# Estimates from a network trained on simulations for real and hypothetical materials

monolayer MoS2 on TaN(100) was studied in ML-r²SCAN+rVV10, where its unrelaxed interfacial cleavage energy equals 1.63 J/m2. Within ML-r²SCAN+rVV10, ZrNCl monolayer/As(0001) is found to have an unrelaxed interfacial cleavage energy of 0.22 J/m2. Within ML-r²SCAN+rVV10, SnS monolayer/Pd(111) is found to have an unrelaxed interfacial cleavage energy of 2.01 J/m2. GaTe monolayer/TiTe2 was studied in ML-r²SCAN+rVV10, where its unrelaxed interfacial cleavage energy equals 0.24 J/m2. Within ML-r²SCAN+rVV10, Bi2Se3 monolayer/ZrSiS is found to have an unrelaxed interfacial cleavage energy of 0.30 J/m2. Within ML-r²SCAN+rVV10, monolayer h-BN on NiSi2(111) is found to have an unrelaxed interfacial cleavage energy of 0.28 J/m2. Within ML-r²SCAN+rVV10, WSSe monolayer (S side down)/Hf(10-10) is found to have an unrelaxed interfacial cleavage energy of 3.25 J/m2. Within ML-r²SCAN+rVV10, WSSe monolayer (Se side down)/TaC(100) is found to have an unrelaxed interfacial cleavage energy of 0.54 J/m2. WSSe monolayer (Se side down)/ZrSiS was studied in ML-r²SCAN+rVV10, where its unrelaxed interfacial cleavage energy equals 0.30 J/m2. Within ML-r²SCAN+rVV10, WSi2N4 monolayer/AuAl2(111) is found to have an unrelaxed interfacial cleavage energy of 0.30 J/m2. Within ML-r²SCAN+rVV10, TiS3 monolayer/HfSiS is found to have an unrelaxed interfacial cleavage energy of 0.33 J/m2. MoSe2 monolayer/TaN(100) was studied in ML-r²SCAN+rVV10, where its unrelaxed interfacial cleavage energy equals 1.36 J/m2. monolayer MoS2 on Cu3Au(111) was studied in ML-r²SCAN+rVV10, where its unrelaxed interfacial cleavage energy equals 0.84 J/m2. Within ML-r²SCAN+rVV10, monolayer arsenene on Ru(10-10) is found to have an unrelaxed interfacial cleavage energy of 3.56 J/m2. Within ML-r²SCAN+rVV10, PtTe2 monolayer/PdBi2 is found to have an unrelaxed interfacial cleavage energy of 0.46 J/m2. Within ML-r²SCAN+rVV10, monolayer WSi2N4 on Ag(110) is found to have an unrelaxed interfacial cleavage energy of 0.43 J/m2. monolayer PtTe2 on Os(10-10) was studied in ML-r²SCAN+rVV10, where its unrelaxed interfacial cleavage energy equals 2.29 J/m2. Within ML-r²SCAN+rVV10, SnS2 monolayer/Zn(0001) is found to have an unrelaxed interfacial cleavage energy of 0.52 J/m2. Within ML-r²SCAN+rVV10, monolayer BiOI on AuAl2(111) is found to have an unrelaxed interfacial cleavage energy of 0.34 J/m2. MoSi2N4 monolayer/Pb(100) was studied in ML-r²SCAN+rVV10, where its unrelaxed interfacial cleavage energy equals 0.28 J/m2. monolayer MoS2 on Ti(0001) was studied in ML-r²SCAN+rVV10, where its unrelaxed interfacial cleavage energy equals 2.98 J/m2. Within ML-r²SCAN+rVV10, h-BN monolayer/AuAl2(111) is found to have an unrelaxed interfacial cleavage energy of 0.30 J/m2. monolayer BiOCl on Hf(0001) was studied in ML-r²SCAN+rVV10, where its unrelaxed interfacial cleavage energy equals 3.92 J/m2. PtSe2 monolayer/PtTe was studied in ML-r²SCAN+rVV10, where its unrelaxed interfacial cleavage energy equals 0.35 J/m2.